Rough figures, taken from calculations and perturbed at random.

[approximate r2SCAN] The segregation energy E_seg from the In0.5Al0.5As interior for Sc_Al, Sc_Ga or Sc_In at the In0.5Al0.5As/In0.5Ga0.5As(001) interface (1.44×10¹⁴ per cm²) is 0.0 eV.
Evaluating the dopant segregation energy (interface minus Si bulk) for P in place of Ge or Si at the interface of Si0.5Ge0.5 on Si(001) (1.69×10¹⁴ per cm²) (remark: the alloy is an ordered stand-in) with approximate r2SCAN gives about 0.01 eV.
Property: dopant segregation energy (interface minus Ge bulk); system: the Si0.5Ge0.5/Ge(001) interface containing Cu interstitials (1.55×10¹⁴ per cm²) (remark: another sort of site lies lower; the alloy is an ordered stand-in); approximate HSE06 value: about -0.26 eV.
Note on the Si0.5Ge0.5/Si(110) interface containing Br interstitials (1.19×10¹⁴ per cm²) (remark: another sort of site lies lower; the alloy is an ordered stand-in): dopant segregation energy (interface minus Si bulk) with approximate r2SCAN is about -0.25 eV.
Approximate r2SCAN segregation energy E_seg from the In0.5Al0.5P interior for substitutional As on the P site at the In0.5Al0.5P/In0.5Ga0.5P(001) interface (1.55×10¹⁴ per cm²): about -0.03 eV.
Here the segregation energy E_seg from the Al0.25Ga0.75As interior for Mg in place of Al or Ga at the interface of Al0.25Ga0.75As on GaAs(001) (1.56×10¹⁴ per cm²) is given by approximate HSE06 as about -0.01 eV.
Approximate HSE06 predicts the segregation energy E_seg from the GaAs interior for Te in place of As at the interface of In0.25Ga0.75As on GaAs(001) (1.56×10¹⁴ per cm²) to be about -0.03 eV.
Going by approximate HSE06, the dopant segregation energy (interface minus Si bulk) for the Si-on-Si0.75Ge0.25(001) heterojunction with S incorporated on an interfacial Ge or Si lattice site (1.66×10¹⁴ per cm²) (remark: the alloy is an ordered stand-in) should be -0.02 eV.
Density functional theory with approximate HSE06 puts the dopant segregation energy (interface minus Ge bulk) for GaAs on Ge(001) with Tl incorporated on Ge sites at the interface (1.55×10¹⁴ per cm²) at -0.64 eV.
What does approximate r2SCAN give for the dopant segregation energy (interface minus Si bulk) of Ga in place of Ge or Si at the interface of Si0.75Ge0.25 on Si(001) (0.84×10¹⁴ per cm²) (remark: the alloy is an ordered stand-in)? about -0.1 eV.
When Mg replacing Ge or Si at the interface between Ge and the Si(001) substrate (1.69×10¹⁴ per cm²) is treated with approximate r2SCAN, the dopant segregation energy (interface minus Si bulk) is -0.99 eV.
Modelling substitutional Ge on the Al or Ga site at the AlAs/GaAs(001) heterointerface (1.56×10¹⁴ per cm²) with approximate HSE06, one finds that the segregation energy E_seg from the AlAs interior is about -0.02 eV.
Note on substitutional N on the As site at the In0.25Ga0.75As/GaAs(001) interface (1.56×10¹⁴ per cm²): segregation energy E_seg from the In0.25Ga0.75As interior with approximate HSE06 is about 0.0 eV.
Within the approximate HSE06 approximation, the segregation energy E_seg from the GaP interior for Na as an interstitial at the interface of GaP on Si(001) (1.69×10¹⁴ per cm²) takes the value -0.25 eV.
